Values estimated by a neural network (not calculations).

Mg$_2$Cr$_{32}$PtN$_5$ [Pnma, No. 62] | ML-PBEsol | bulk modulus 247 GPa
AlGaN$_2$(000$\bar{1}$)/YIr interface | ML-r2SCAN | interface energy 1.01 J/m²
AlN(0001)/MgIn interface | ML-r2SCAN | interface energy 1.46 J/m²
Ba$_4$Mg$_{36}$Ga$_{16}$Pt$_2$N$_{15}$ [R3m, No. 160] | ML-r2SCAN | plasma frequency 2.27 eV
CdSe0.75Te0.25/Hg0.3125Mg0.6875Te on Zn0.1875Cd0.8125Te(001) | ML-HSE06 + spin-orbit coupling (remark: this method failed a lab check) | electron barrier from the first layer into the second 0.67 eV
MgS$_{0.25}$Se$_{0.625}$Te$_{0.125}$/Ga$_{0.5}$In$_{0.5}$As heterojunction, coherently strained to (001)-oriented InP | ML-HSE06 + spin-orbit coupling (remark: this method failed a lab check) | hole barrier from the first layer into the second -1.40 eV
Ba$_2$Pb$_2$As$_2$O [R$\bar{3}$m, No. 166] | ML-r2SCAN | hole mass 0.320 m_e
CaMnV(P$_2$O$_7$)$_2$ [P1, No. 1], 300 K | ML-r2SCAN+U | isotopically pure lattice thermal conductivity 1.80 W/(m K)
(0 0 1) ErLu$_2$O$_4$Cl surface [P4/mmm, No. 123] | ML-r2SCAN | surface energy 0.33 J/m²
LaAu3 [Fm-3m], (100) surface | ML-r2SCAN | work function 4.32 eV
1L-ZrS$_2$ on a Mo(111) electrode | ML-r2SCAN+rVV10 with HSE06 band edges (remark: this method failed a lab check) | electron barrier 0.53 eV
MgSn$_2$O$_5$ [Cmcm, No. 63], Sn-site Sb | ML-HSE06 (remark: further charges may be stable) | transition level above valence band (+1/0) 3.59 eV
R-3m GaGeTe(0001) on R-3c NdAlO3(10-14), fit 2 | ML-r2SCAN+rVV10 with HSE06 band edges (remark: 4f levels left out) | valence offset (film less substrate) 3.05 eV
Be6Zn5Co6Se20 [P3m1] | ML-r2SCAN | mean lattice thermal conductivity with one isotope of each element at 300 K by the Boltzmann equation in r2SCAN 10.7 W/(m K)
Na$_2$Bi$_3$Sb$_3$N$_8$ [P4mm, No. 99] | ML-r2SCAN | energy of formation 0.16 eV per atom
Ti3MnNb2B8 [Pm] | ML-r2SCAN | resistivity at 300 K 20.1 μΩ cm
C$_{12}$H$_8$B$_2$Br$_2$O$_2$ [P2$_1$/c, No. 14] | ML-r2SCAN+rVV10 | shear modulus 5.5 GPa
(1 1 0) CaCr$_4$VS$_8$ surface [F$\bar{4}$3m, No. 216] | ML-r2SCAN | surface energy 0.75 J/m²
SrLaTcN$_4$ [P2$_1$/m, No. 11], La-site Hf | ML-r2SCAN with HSE06 band edges (remark: further charges may be stable) | transition level above valence band (+1/0) 2.53 eV
Cu$_3$TiTe$_4$ [I$\bar{4}$2m, No. 121] | ML-HSE06 | predicted band gap 0.00 eV
YNb$_2$Li$_3$ [P$\bar{3}$m1, No. 164] | ML-r2SCAN | plasma energy in r2SCAN 2.79 eV
(10$\bar{1}$0) La$_4$Mg$_2$Al$_7$Ir$_{14}$ surface [R3, No. 146] | an ML model of the study of adsorption in HSE06+D4 (starting from r2SCAN's structures) | adsorption energy of S by HSE06+D4 -2.93 eV
HgPaO$_3$ [P$\bar{4}$n2, No. 118] | ML-r2SCAN | mean lattice thermal conductivity with one isotope of each element at 300 K by the Boltzmann equation in r2SCAN 2.08 W/(m K)
amorphous La71Si29 oxynitride with 50% N | ML-r2SCAN+rVV10 (remark: a learned potential made the glass) | formation energy -2.50 eV/atom